Approximate values from a learned model for possibly hypothetical materials (not first-principles results).

ML-r2SCAN+U gives Ca4MnSn3O12 (Im-3m) a Curie Weiss temperature of -9 K.
ML-r2SCAN+rVV10 predicts that BaSr4Hg3P6 (#12) (at 300 kelvin) has a median lifetime (heat carriers) of 14 ps.
ML-r2SCAN predicts that BaMgAl4Ga3Si (P-4m2) has a density of 4.1 g/cm³.
ML-r2SCAN gives Sr2Ta4NbB10Rh (#22) a lowest plasma frequency of 2.1 eV.
ML-r2SCAN predicts that Pt2AuSn4 (C2/m) has a states at Fermi level with spin-orbit coupling of 0.36 per eV per atom.
ML-r2SCAN predicts that K5Cr3Co2Sb5 (Pmm2) has an isochoric specific heat at 298 K of 0.34 J/(g K).
ML-HSE06 predicts that the (11-20) surface of CdGa26P26S (#160) (from the bulk band edges) has an electron affinity of 3.5 eV.
ML-r2SCAN gives ZnTaF7 (#11) a highest longitudinal phonon frequency at gamma of 724 cm-1.
ML-r2SCAN shifted to the HSE06 gap predicts that HgGe(NbO4)2 (C2/m) has a refractive index at 589 nm of 2.2.
ML-r2SCAN gives Mg2ZnMoN4 (#121) a largest longitudinal g of 24 mV m/N.
ML-r2SCAN gives Li2Cd3(TeO3)4 (#2) a volume of 15 Å³/atom.
ML-r2SCAN gives Si6Ge5 (#167) an electron polaron mass of 0.35 m_e.
ML-r2SCAN gives Pb2(HF2)(IF6)F2 (#2) a r2SCAN gap without the coupling of 4.6 eV.
ML-r2SCAN+U and HSE06 gives MnThI6 (#162) a total infrared intensity of 987 km/mol.
ML-r2SCAN predicts that MgV3Ru3Pt2 (Pnma) has a hydrostatic bulk modulus of 218 GPa.
ML-r2SCAN predicts that Sb2NiSiO6 (#14) has a magnetisation of 0.00 T.